1. Mn3V4Sb4PtO24 (space group #15), evaluated at temperature T = 300 K: ML-r²SCAN+U frequency below which heat is carried (90%) 158 cm-1
2. VZrEu2AsO10 (space group #5), evaluated at temperature T = 300 K: ML-r2SCAN frequency below which heat is carried (90%) 179 cm-1
3. GaI3 (space group #148), evaluated at temperature T = 300 K: ML-r²SCAN+rVV10 frequency below which heat is carried (90%) 62 cm-1
4. TiCoSeO6 (space group #163), evaluated at temperature T = 300 K: ML-r²SCAN+U frequency below which heat is carried (90%) 216 cm-1
5. Au2SnSiS4 (space group #23), evaluated at temperature T = 300 K: ML-r²SCAN+rVV10 frequency below which heat is carried (90%) 127 cm-1
6. AlGa2FeO6 (space group #1), evaluated at temperature T = 300 K: ML-r2SCAN frequency below which heat is carried (90%) 192 cm-1
7. GaNaK2P2 (space group #72), evaluated at temperature T = 300 K: ML-r²SCAN+rVV10 frequency below which heat is carried (90%) 140 cm-1
8. LiMg3VSi3P8 (space group P-4), at 300 K: ML-r2SCAN frequency below which heat is carried (90%) 149 cm-1
9. C8H5Cl2NO (space group #14), evaluated at temperature T = 300 K: ML-r2SCAN frequency below which heat is carried (90%) 138 cm-1
10. In3Zn2HgLi3S9 (space group #8), evaluated at temperature T = 300 K: ML-r2SCAN frequency below which heat is carried (90%) 107 cm-1
11. RbLiTmF5 (space group P21/c), at 300 K: ML-r2SCAN frequency below which heat is carried (90%) 130 cm-1
12. SrZnIn4Te4O4 (space group P-1), at 300 K: ML-r²SCAN+rVV10 frequency below which heat is carried (90%) 104 cm-1
13. AlAgSSe (space group #24), evaluated at temperature T = 300 K: ML-r²SCAN+rVV10 frequency below which heat is carried (90%) 228 cm-1
14. SrBOBr3 (space group #123), evaluated at temperature T = 300 K: ML-r2SCAN frequency below which heat is carried (90%) 349 cm-1
15. AlInCa2Se5 (space group #36), evaluated at temperature T = 300 K: ML-r²SCAN+rVV10 frequency below which heat is carried (90%) 149 cm-1
16. C6H6CdN10O2S (space group #2), evaluated at temperature T = 300 K: ML-r2SCAN frequency below which heat is carried (90%) 128 cm-1
17. TaK3O4 (space group #13), evaluated at temperature T = 300 K: ML-r2SCAN frequency below which heat is carried (90%) 238 cm-1
18. VAgCs2O4 (space group #70), evaluated at temperature T = 300 K: ML-r²SCAN+rVV10 frequency below which heat is carried (90%) 145 cm-1
19. LuScH2C2O8 (space group P-1), at 300 K: ML-r2SCAN frequency below which heat is carried (90%) 174 cm-1
20. CdMnKS4 (space group P3m1), at 300 K: ML-r2SCAN frequency below which heat is carried (90%) 109 cm-1
21. Ca4As2Te (space group #227), evaluated at temperature T = 300 K: ML-r²SCAN+rVV10 frequency below which heat is carried (90%) 109 cm-1
22. MgAg2GeTe4 (space group #82), evaluated at temperature T = 300 K: ML-r²SCAN+rVV10 frequency below which heat is carried (90%) 67 cm-1
23. Se2MgSbAs (space group #36), evaluated at temperature T = 300 K: ML-r²SCAN+rVV10 frequency below which heat is carried (90%) 91 cm-1
24. Mn2HfF8 (space group C2/m), at 300 K: ML-r²SCAN+U frequency below which heat is carried (90%) 215 cm-1